Rough figures, taken from calculations and perturbed at random.

The segregation energy E$_{seg}$ from the GaAs interior for Sb in place of As or P at the interface of In0.5Ga0.5P on GaAs(001) (1.56×10¹⁴ per cm²), according to approximate HSE06, is -0.03 eV.
The entry for Al$_{0.25}$Ga$_{0.75}$N on GaN(0001) with F incorporated interstitially at the interface (0.95×10¹⁴ per cm²) records the approximate r2SCAN segregation energy E$_{seg}$ from the Al$_{0.25}$Ga$_{0.75}$N interior as -0.1 eV.
If you need the E$_{seg}$ (from bulk Si) for Se in place of Ge or Si at the interface of Si0.5Ge0.5 on Si(110) (0.6×10¹⁴ per cm²) (remark: the alloy is an ordered stand-in), approximate r2SCAN gives 0.0 eV.
In the approximate r2SCAN description of the fluorine interstitial defect at the interface formed by Si$_{0.5}$Ge$_{0.5}$ on the (111) face of silicon (0.65×10¹⁴ per cm²) (remark: the alloy is an ordered stand-in), the E$_{seg}$ (from bulk Si) is -0.01 eV.
Approximate r2SCAN puts the segregation energy E$_{seg}$ from the In$_{0.5}$Al$_{0.5}$As interior for S substituting for As or P at the In$_{0.5}$Al$_{0.5}$As/InP(001) interface (1.43×10¹⁴ per cm²) at about -0.07 eV.
As for C in place of Ge or Si at the interface of Si0.5Ge0.5 on Si(111) (0.65×10¹⁴ per cm²) (remark: the alloy is an ordered stand-in), the segregation energy E$_{seg}$ from the Si$_{0.5}$Ge$_{0.5}$ interior with approximate r2SCAN comes out at 0.0 eV.
Based on approximate HSE06, the E$_{seg}$ (from bulk Ge) for the lithium interstitial defect at the interface formed by Si$_{0.5}$Ge$_{0.5}$ on the (001) face of germanium (1.55×10¹⁴ per cm²) (remark: the alloy is an ordered stand-in) is estimated at about -0.11 eV.
With exchange and correlation described by approximate HSE06, the segregation energy E$_{seg}$ from the In$_{0.25}$Ga$_{0.75}$N interior for In$_{0.25}$Ga$_{0.75}$N on GaN(0001) with F incorporated interstitially at the interface (2.85×10¹⁴ per cm²) is 0.02 eV.
When Al$_{0.25}$Ga$_{0.75}$N on GaN(0001) with F incorporated interstitially at the interface (2.85×10¹⁴ per cm²) is treated with approximate HSE06, the segregation energy E$_{seg}$ from the Al$_{0.25}$Ga$_{0.75}$N interior is about -0.05 eV.
For the E$_{seg}$ (from bulk Ge) of substitutional Ga on Ge or Si sites at the Ge/Si$_{0.25}$Ge$_{0.75}$(001) interface (1.59×10¹⁴ per cm²) (remark: the alloy is an ordered stand-in), approximate r2SCAN yields 0.10 eV.
Here the segregation energy E$_{seg}$ from the In$_{0.5}$Al$_{0.5}$As interior for Te substituting for As or P at the In$_{0.5}$Al$_{0.5}$As/InP(001) interface (1.43×10¹⁴ per cm²) is given by approximate HSE06 as -0.1 eV.
The segregation energy E$_{seg}$ from the GaSb interior for Zn in place of Ga at the interface of InAs on GaSb(001) (1.33×10¹⁴ per cm²), according to approximate HSE06, is about -0.05 eV.
Our approximate r2SCAN estimate of the segregation energy E$_{seg}$ from the GaAs interior for Cd substituting for Ga or In at the In$_{0.25}$Ga$_{0.75}$As/GaAs(001) interface (0.78×10¹⁴ per cm²) is about -0.24 eV.
In the approximate HSE06 description of sulfur substituted for germanium or silicon at the interface of Si$_{0.75}$Ge$_{0.25}$ grown on Si(110) (1.19×10¹⁴ per cm²) (remark: the alloy is an ordered stand-in), the E$_{seg}$ (from bulk Si) is about -0.19 eV.
Using approximate r2SCAN, we find that the segregation energy E$_{seg}$ from the Si$_{0.5}$Ge$_{0.5}$ interior for the chlorine interstitial defect at the interface formed by Si$_{0.5}$Ge$_{0.5}$ on the (110) face of silicon (0.6×10¹⁴ per cm²) (remark: the alloy is an ordered stand-in) is about 0.02 eV.
For reference, the approximate r2SCAN segregation energy E$_{seg}$ from the In$_{0.25}$Ga$_{0.75}$As interior for the In$_{0.25}$Ga$_{0.75}$As/GaAs(001) heterojunction with an interfacial C_As defect (0.78×10¹⁴ per cm²) is about 0.0 eV.
The approximate r2SCAN number for the segregation energy E$_{seg}$ from the Si$_{0.75}$Ge$_{0.25}$ interior of sulfur substituted for germanium or silicon at the interface of Si$_{0.75}$Ge$_{0.25}$ grown on Si(110) (1.19×10¹⁴ per cm²) (remark: the alloy is an ordered stand-in) is about 0.04 eV.
The segregation energy E$_{seg}$ from the In$_{0.25}$Ga$_{0.75}$N interior for B substituting for Ga or In at the In$_{0.25}$Ga$_{0.75}$N/GaN(0001) interface (0.71×10¹⁴ per cm²), according to approximate r2SCAN, is about 0.11 eV.
